# Neural-network predictions for real and hypothetical materials (not first-principles results)

Sr2Zn4InGe3 (space group P-4m2)
functional: ML-r2SCAN
spectral reflectance R(λ) at 450 nm: 54.7 %

Y2Sr2Rh3 (space group R-3m, #166)
functional: ML-r2SCAN
spectral reflectance R(λ) at 450 nm: 39.8 %

ZnBi (space group P-1, #2)
functional: ML-r2SCAN
spectral reflectance R(λ) at 450 nm: 63.0 %

YMg4Ag (space group Pmma, #51)
functional: ML-r2SCAN
spectral reflectance R(λ) at 450 nm: 69.0 %

CaAgIrAs2 (space group C2)
functional: ML-r2SCAN
spectral reflectance R(λ) at 450 nm: 41.5 %

Co2Ru3Al (space group P63/mmc, #194)
functional: ML-r2SCAN
spectral reflectance R(λ) at 450 nm: 66.6 %

Ba2LaAu2 (space group P4/mbm)
functional: ML-r2SCAN
spectral reflectance R(λ) at 450 nm: 49.2 %

SrAu2Zn4 (space group P42/mnm, #136)
functional: ML-r2SCAN
spectral reflectance R(λ) at 450 nm: 63.9 %

NbFe9Ga2 (space group P4/mmm, #123)
functional: ML-r2SCAN
spectral reflectance R(λ) at 450 nm: 56.1 %

Rh13Al3 (space group Amm2, #38)
functional: ML-r2SCAN
spectral reflectance R(λ) at 450 nm: 68.2 %

AgAu3FeGa (space group P21/m)
functional: ML-r2SCAN
spectral reflectance R(λ) at 450 nm: 62.4 %

IrGe2Al3 (space group P4/mmm, #123)
functional: ML-r2SCAN
spectral reflectance R(λ) at 450 nm: 54.7 %

SrIn5Ni2 (space group Immm, #71)
functional: ML-r2SCAN
spectral reflectance R(λ) at 450 nm: 56.1 %

Y3MgMn9Al3 (space group P4/mmm, #123)
functional: ML-r2SCAN
spectral reflectance R(λ) at 450 nm: 47.9 %

Rh4Sn5Cu (space group P4/mmm)
functional: ML-r2SCAN
spectral reflectance R(λ) at 450 nm: 48.2 %

Al2NiGa (space group R3m, #160)
functional: ML-r2SCAN
spectral reflectance R(λ) at 450 nm: 58.8 %

Sb2VAl (space group P4/mmm, #123)
functional: ML-r2SCAN
spectral reflectance R(λ) at 450 nm: 54.0 %

Mg3Pt4B3 (space group I-43d, #220)
functional: ML-r2SCAN
spectral reflectance R(λ) at 450 nm: 50.0 %

VY2Au9 (space group P4/mmm, #123)
functional: ML-r2SCAN
spectral reflectance R(λ) at 450 nm: 46.8 %

Ca4Y6Zn25Au25 (space group P-43m, #215)
functional: ML-r2SCAN
spectral reflectance R(λ) at 450 nm: 56.1 %

CaYPt2 (space group Pmn21, #31)
functional: ML-r2SCAN
spectral reflectance R(λ) at 450 nm: 48.4 %

BaPtAs (space group I41md, #109)
functional: ML-r2SCAN+rVV10
spectral reflectance R(λ) at 450 nm: 31.8 %

Sr6Al6Cu5B12Pd15 (space group P3m1)
functional: ML-r2SCAN
spectral reflectance R(λ) at 450 nm: 46.8 %

CaPdSi9 (space group P63/mmc)
functional: ML-r2SCAN
spectral reflectance R(λ) at 450 nm: 54.7 %

AuTiZn2 (space group Cmcm, #63)
functional: ML-r2SCAN
spectral reflectance R(λ) at 450 nm: 49.4 %

Sb2CuP (space group Amm2, #38)
functional: ML-r2SCAN
spectral reflectance R(λ) at 450 nm: 57.8 %

ZrNiIrIn (space group F-43m, #216)
functional: ML-r2SCAN
spectral reflectance R(λ) at 450 nm: 46.9 %

Er5Ge3N (space group P63/mcm, #193)
functional: ML-r2SCAN+rVV10
spectral reflectance R(λ) at 450 nm: 43.9 %

Ca2RhSi3 (space group Fmmm, #69)
functional: ML-r2SCAN
spectral reflectance R(λ) at 450 nm: 39.1 %

RbCo16Sn2 (space group P-3m1)
functional: ML-r2SCAN
spectral reflectance R(λ) at 450 nm: 54.9 %

Y3Pt2Ag (space group Cmmm, #65)
functional: ML-r2SCAN
spectral reflectance R(λ) at 450 nm: 31.9 %

ZrNiGa (space group P-62m, #189)
functional: ML-r2SCAN
spectral reflectance R(λ) at 450 nm: 53.7 %